## GaC₄Se₂H₄Cl₃ in C2/c, No. 15
ML-r2SCAN+rVV10 results
effective hole mass: 2.81 mₑ

## C₇H₉SbO₃ in P2₁2₁2₁, No. 19
ML-r2SCAN+rVV10 results
effective hole mass: 5.3 mₑ

## TiMnSi₄GeN₉ in P2₁/m, No. 11
ML-DFT (r2SCAN) results
effective hole mass: 2.81 mₑ

## CaMg₇Ni₂Se₁₀ in C2/m, No. 12
ML-r2SCAN+U+rVV10 results
average effective mass of holes: 1.26 mₑ

## LiCa2Si3O8(OH) in P-1
ML-DFT (r2SCAN) results
effective hole mass: 9.8 mₑ

## Sr₂MnCoO₄ in R3̄m, No. 166
ML-r2SCAN+U results
effective hole mass: 3.7 mₑ

## Zn₂Ge₅N₈ in Pmn2₁, No. 31
ML-DFT (r2SCAN) results
effective hole mass: 1.67 mₑ

## K₂NpPuS₄ in P2/m, No. 10
ML-r2SCAN+rVV10 results
effective hole mass: 1.11 mₑ

## Rb₃Ba₂NbTe₃S₇ in Pnma, No. 62
ML-DFT (r2SCAN) results
effective hole mass: 1.85 mₑ

## C₁₂H₁₈Se₆ in R3̄, No. 148
ML-r2SCAN+rVV10 results
effective hole mass: 2.90 mₑ

## BiTeF in C2/m, No. 12
ML-r2SCAN+rVV10 results
effective hole mass: 0.60 mₑ

## SrPrCr₂O₆ in P1, No. 1
ML-r2SCAN+U results
effective hole mass: 4.9 mₑ